Approximate values: calculated results with some random noise added.

In approximate HSE06+SOC, the VBO (AlSb relative to InAs) associated with the interface of AlSb with InAs, strained to InAs (001) is about 0.25 eV.
For the GeSe/Sb₂Te₂Se vdW heterojunction, the CBO (GeSe relative to Sb₂Te₂Se) expected from approximate r2SCAN+rVV10 with HSE06 band edges is 1.2 eV.
Applied to Pb substituting for Ge or Si at the interface of Ge grown on Si₀.₂₅Ge₀.₇₅(001) (0.79×10¹⁴ atoms/cm²) (remark: the alloy is an ordered stand-in), approximate r2SCAN gives the change in the band-edge discontinuities (germanium minus Si₀.₂₅Ge₀.₇₅) as about 0.0 eV.
For the E(-1/-2) - E_VBM of the boron-aluminum pair (BSi–AlSi) in diamond cubic elemental silicon (Fd-3m), approximate r2SCAN yields 0.20 eV.
